Estimated by a model fitted to DFT

C2/m NbAs$_2$(20$\bar{1}$)/P4/mbm YB$_4$(001) by surrogate r²SCAN+rVV10 → work of separation 2.42 J/m²
Pnma ZrPtGe(001) on R-3m PtTe(0001) by surrogate r²SCAN+rVV10 → work of separation 1.52 J/m²
Fm$\bar{3}$m HfN(100)/Pmn2$_1$ Cu$_2$HgSiSe$_4$(010) by surrogate r²SCAN+rVV10 (remark: this method failed a lab check: work of separation) → work of separation 1.27 J/m²
P6/mmm CoSn(10$\bar{1}$0)/Pnma MgB$_4$(001) by surrogate r²SCAN+rVV10 (remark: this method failed a lab check: work of separation) → work of separation 3.23 J/m²
V-terminated V$_3$Si(111)/Rh(001) interface by surrogate r²SCAN+rVV10 (remark: this method has passed no lab check, and failed one on pairs that react) → work of separation 5.75 J/m²
Pm$\bar{3}$m RuAl(110)/P3$_2$21 SiO$_2$(10$\bar{1}$1) by surrogate r²SCAN+rVV10 (remark: this method failed a lab check: work of separation) → work of separation 2.15 J/m²
P6$_3$/mmc CaIn$_2$P$_2$(0001)/P6$_3$/mmc K$_3$Sb(10$\bar{1}$0) by surrogate r²SCAN+rVV10 → work of separation 0.84 J/m²
Fm$\bar{3}$m DyH$_2$(111)/C2/c Cu$_6$Sn$_5$(100) by surrogate r²SCAN+rVV10 → work of separation 1.56 J/m²